Machine-learning estimates for real and hypothetical materials

ML-DFT-r2SCAN gives K5CrO6 [#12] a m_h* of 10 mₑ. ML-r2SCAN with HSE06 band edges gives LuSi on AlN(0001) (remark: this method failed a lab check) an n-type barrier height of 2.2 eV. ML-DFT-r2SCAN gives a dilute solid solution of gold in W [#191] a dissolution energy from the elemental solute of 1.7 eV. ML-r2SCAN+rVV10 predicts that K3Na2InBr6 [#12] (remark: without LO-TO splitting) has a maximum zone-center phonon frequency (no LO-TO splitting) of 169 cm^-1.